Machine-learning estimates, not calculations

With ML-predicted r2SCAN+rVV10, we obtain for A15 Nb3Te(111)/orthorhombic Cu2SnTe3(101) a work of separation of 2.75 J m-2.
With ML-predicted r2SCAN+rVV10, we obtain for delafossite PtCoO2(0001)/cubic SrS(100) (remark: this method failed a lab check: work of separation) a work of separation of 2.22 J m-2.
With ML-predicted r2SCAN+rVV10, we obtain for P63/mmc Nb2GaC(0001) on Fd-3m LaRh2(111) a work of separation of 3.38 J m-2.
With ML-predicted r2SCAN+rVV10, we obtain for Fm-3m Co2MnSi(111) on Fm-3m Rb2PbCl6(110) (remark: this method failed a lab check: work of separation) a work of separation of 1.88 J m-2.